Within ML-HSE06, a-Te-Sr-O-N (cation ratio Te:Sr = 93:7, N/(N+O) = 0.12) (remark: a learned potential made the glass) is found to have an estimated energy gap including band tails of 3.06 eV.

Within ML-r2SCAN, the calcium ruthenium oxide Ca4Ru6O19 (I23) is found to have a shear modulus G of 37.1 GPa.

Fm-3m TiN(100) on Pmn21 Cu2HgSiS4(110) was studied in ML-r2SCAN+rVV10 with HSE06 band edges (remark: this method failed a lab check), where its φBn equals 0.36 eV.

Al0.5625Ga0.4375As/Si on Si0.53125Ge0.46875(001) was studied in ML-HSE06 + SOC (remark: this method failed a lab check), where its conduction band step from Al0.5625Ga0.4375As to Si equals -0.67 eV.

Li9Tm10Ga30Fe6Si20 (P4/mbm) was studied in ML-r2SCAN, where its unscreened plasma frequency equals 1.66 eV.

the Mo(110)/BaO-terminated cubic perovskite-structured BaSnO3(001) interface was studied in ML-r2SCAN+rVV10 (remark: this method failed a lab check), where its interfacial cleavage energy equals 0.95 J/m2.

La9Cu8Pt5Rh7 intermetallic (Pmma) was studied in ML-PBEsol, where its shear modulus G equals 36.4 GPa.

Ge in dilute solid solution in omega-Hf was studied in ML-r2SCAN, where its dissolution energy from the elemental solute equals -0.61 eV.

O vacancy in Na4Li2GaFe2Mo3O12 (P2/c) was studied in ML-DD-RSH-CAM (remark: further charges may be stable), where its charge-state transition level (+/0) referenced to the VBM equals 1.65 eV.

Hg2As2Se6 (R-3) (T = 300 K) was studied in ML-r2SCAN+rVV10, where its κ_lat without phonon-isotope scattering equals 0.60 W m-1 K-1.

Within ML-r2SCAN+rVV10, Cs5CaYAgBr9 (Cmmm) is found to have an electron band mass of 1.23 m_e.

A dilute La solute in Ir (Fm-3m) was studied in ML-r2SCAN, where its dissolution energy from the elemental solute equals 1.77 eV.